Values estimated by a neural network for known or invented materials (not first-principles results).

## Y3Fe15Ge15Pd2Rh3 (#107)
ML-r²SCAN results
ρλ product along the best axis: 26.1 ×10⁻¹⁶ Ω m²

## RhBr3 (C2/m), at 300 K
ML-r²SCAN+rVV10 results
phonon thermal diffusivity D_ph: 3.84 mm²/s

## CeNdNi2Sb4Pd2 (#129)
ML-r²SCAN results
remark: 4f moments left out
largest local spin moment inside an integration sphere: 0.92 μB

## Zr5Pb4 (#193)
ML-r²SCAN results
optical reflectivity R at 633 nm: 50.8 %

## W3Cr13 (#38)
ML-r²SCAN results
CIE 1976 lightness: 80.2

## MnMo2WO11 (#47)
ML-r²SCAN results
E: 111 GPa

## AgMgPO4 (#82)
ML-r²SCAN results
maximum longitudinal piezoelectric strain constant: 5.8 pC/N

## InBN2 (#122)
ML-r²SCAN results
bulk modulus: 215 GPa